Learned estimates of DFT results (not calculations):

PbAg2SiS4 (space group P3221) by ML-r²SCAN shifted to the HSE06 gap -> birefringence Δn at long wavelengths 0.036
tetragonal MgThSbN (space group P4/nmm) by ML-r²SCAN shifted to the HSE06 gap -> birefringence Δn at long wavelengths 0.162
rhombohedral CsNi₂S₃ (cesium nickel sulfide) (space group R3̄m) by ML-r²SCAN shifted to the HSE06 gap -> birefringence Δn at long wavelengths 0.72
orthorhombic CaFeN₁₄ (calcium iron nitride) (space group Imma) by ML-r²SCAN shifted to the HSE06 gap -> birefringence Δn at long wavelengths 0.49
tetragonal Hg₄BeSe₅ (mercury beryllium selenide) (space group I4̄) by ML-r²SCAN+rVV10 shifted to the HSE06 gap -> birefringence Δn at long wavelengths 0.042
monoclinic Rb₄SrCa₃Br₁₂ (rubidium strontium calcium bromide) (space group P2₁/m) by ML-r²SCAN shifted to the HSE06 gap + spin-orbit coupling -> birefringence Δn at long wavelengths 0.0064
rhombohedral Rb₂GeTeO₆ (space group R3) by ML-r²SCAN+rVV10 shifted to the HSE06 gap -> birefringence Δn at long wavelengths 0.039
C17H11BiO11 (space group Cm) by ML-r²SCAN+rVV10 shifted to the HSE06 gap -> birefringence Δn at long wavelengths 0.270
Ag2CuBaF6 (space group C2/m) by ML-r²SCAN shifted to the HSE06 gap -> birefringence Δn at long wavelengths 0.049
triclinic AgTa₄GdC₆N₁₆ (space group P1̄) by ML-r²SCAN shifted to the HSE06 gap -> birefringence Δn at long wavelengths 0.42
triclinic W₄Ca₃SrBa₈O₂₄ (space group P1̄) by ML-r²SCAN shifted to the HSE06 gap -> birefringence Δn at long wavelengths 0.0092
trigonal Rb₃Er₂Cl₉ (rubidium erbium chloride) (space group P3̄m1) by ML-r²SCAN shifted to the HSE06 gap + spin-orbit coupling -> birefringence Δn at long wavelengths 0.0080
orthorhombic CaSb₆N₁₂H₄ (space group Cmce) by ML-r²SCAN shifted to the HSE06 gap -> birefringence Δn at long wavelengths 0.056
Mg14NiCrO16 (space group Pmmm) by ML-r²SCAN+U shifted to the HSE06 gap -> birefringence Δn at long wavelengths 0.063
monoclinic RbNaSnO₃ (rubidium sodium tin oxide) (space group C2/c) by ML-r²SCAN shifted to the HSE06 gap -> birefringence Δn at long wavelengths 0.052
orthorhombic GaSnIrO₆ (gallium tin iridium oxide) (space group Cmc2₁) by ML-r²SCAN shifted to the HSE06 gap -> birefringence Δn at long wavelengths 0.37